Estimates for ideal, clean interfaces

ML-r2SCAN+rVV10 gives P43212 ZnP2(001) on R-3m Bi2Se3(0001) a work of separation of 0.35 J m-2. ML-r2SCAN+rVV10 gives NiS(112̄0) [R3m] on Pa(101) [I4/mmm] a work of separation of 4.16 J m-2. ML-r2SCAN+rVV10 gives K₂PtS₂(011) [Immm] on RuS₂(100) [Pa3̄] a work of separation of 0.44 J m-2. ML-r2SCAN+rVV10 predicts that Co₂FeGa(100) [Fm3̄m] on Nb₂C(011) [Pnma] has a work of separation of 3.77 J m-2. ML-r2SCAN+rVV10 gives CuMnAs(001) [P4/nmm] on Sr₂Nb₅O₉(001) [P4/mmm] a work of separation of 1.35 J m-2. ML-r2SCAN+rVV10 gives CaMoO₄(001) [I4₁/a] on TaON(100) [P2₁/c] a work of separation of 1.85 J m-2. ML-r2SCAN+rVV10 gives Fm-3m NdSb(100) on Fm-3m RbH(100) (remark: this method failed a lab check: work of separation) a work of separation of 0.53 J m-2. ML-r2SCAN+rVV10 gives P63/mmc V2GaC(0001) on Pnma SnSe(100) (remark: this method failed a lab check: work of separation) a work of separation of 2.56 J m-2.